Estimates from a network trained on simulations for materials that may not exist:

ML-DFT-r2SCAN predicts that a neutral Ga vacancy in Dy3Rh2Ga9 (Immm) (Ga-rich) has a ΔEf of 1.34 eV. ML-r²SCAN+U gives In3VAs3O9N (Cmcm) a rigidity modulus of 37.3 GPa. ML-DFT-r2SCAN gives La₄Rh₃Pt₉ (Pm-3m) an estimated band-gap energy of 0.00 eV. ML-r²SCAN+rVV10 with HSE06 band edges predicts that a lead(001) coating on matlockite-structured lanthanum oxybromide (001) has an n-type Schottky barrier of 1.29 eV. ML-r²SCAN+rVV10 predicts that Ag₃ScBr₆ (P-31c) (remark: without LO-TO splitting) has a top zone-centre optical mode of 252 cm^-1. ML-r²SCAN+rVV10 gives P4/mmm CoPt(001) on Pm-3m TmAu(110), fit 3 (remark: this method failed a lab check) a separation work of 3.85 J m-2. ML-r²SCAN+rVV10 with HSE06 band edges gives the zirconium carbide (100)–single-layer gallium(II) sulfide interface (remark: this method failed a lab check) an n-type Schottky barrier of 0.35 eV. ML-r²SCAN+rVV10 gives a niobium(110) coating on berlinite-structured aluminum phosphate (10−12) (remark: this method failed a lab check) an ideal work of separation (W_sep) of 1.41 J m-2. ML-HSE06+SOC gives GaAs0.3125Sb0.6875/ZnSe0.8125Te0.1875 on InP(001) (remark: this method failed a lab check) a VBO (GaAs₀.₃₁₂₅Sb₀.₆₈₇₅ − ZnSe₀.₈₁₂₅Te₀.₁₈₇₅) of 1.14 eV. ML-G0W0 with spin-orbit coupling predicts that Mg₂GaSbN₄ (Pc) has an estimated band-gap energy of 3.25 eV. ML-DFT-r2SCAN gives La3Zr on amorphous ZrO2 (remark: a learned potential made the glass) an unrelaxed W_sep of 3.82 J m-2. ML-DFT-r2SCAN gives SnGa₃PN₅ (C222₁) a bulk modulus K of 171 GPa.